Surrogate-model predictions

We ran ML-estimated r²SCAN+rVV10 on Pmn21 Cu2HgSiS4(110) on Pna21 ZnSiN2(100) and found that its ideal work of separation is 1 J/m^2.
When the ZrW2(110)/Mg3Nb6O11(11-20) interface is calculated with ML-estimated r²SCAN+rVV10 (remark: this method failed a lab check: work of separation), the ideal work of separation is 3.1 J/m^2.
When the tungsten monoboride (001)/antimony(0001) interface is calculated with ML-estimated r²SCAN+rVV10, the ideal work of separation is 1.4 J/m^2.
We ran ML-estimated r²SCAN+rVV10 on Cmcm FeAl6(111) on R-3m Sr2NI(0001) (remark: this method failed a lab check: work of separation) and found that its ideal work of separation is 0.2 J/m^2.
When the nickel monoboride (111)/ZrRu(110) interface is calculated with ML-estimated r²SCAN+rVV10, the ideal work of separation is 4.1 J/m^2.
When the YAg(110)/Ho2O2Se(01-11) interface is calculated with ML-estimated r²SCAN+rVV10 (remark: this method failed a lab check: work of separation), the ideal work of separation is 1.8 J/m^2.
When the ferroelectric orthorhombic zirconia(100)/thallium hexachloroplatinate (100) interface is calculated with ML-estimated r²SCAN+rVV10, the ideal work of separation is 0.3 J/m^2.
We ran ML-estimated r²SCAN+rVV10 on Fm-3m Pt(111) on P63/m Ba4Ta2O9(0001) (remark: this method failed a lab check: work of separation) and found that its ideal work of separation is 0.7 J/m^2.
When the Nb3Al2C(110)/platinum(110) interface is calculated with ML-estimated r²SCAN+rVV10, the ideal work of separation is 5.5 J/m^2.
When potassium(110) deposited on YLF(101) (scheelite type) is calculated with ML-estimated r²SCAN+rVV10 (remark: this method failed a lab check: a work of adhesion's change between two substrates), the ideal work of separation is 0.4 J/m^2.
We ran ML-estimated r²SCAN+rVV10 on Cmce P(010) on P-4m2 Si3Ge(110) [diamond structure (100)] and found that its ideal work of separation is 0.8 J/m^2.
When the rhodium(111)/indium antimonide (110) interface is calculated with ML-estimated r²SCAN+rVV10 (remark: this method failed a lab check: work of separation), the ideal work of separation is 2.2 J/m^2.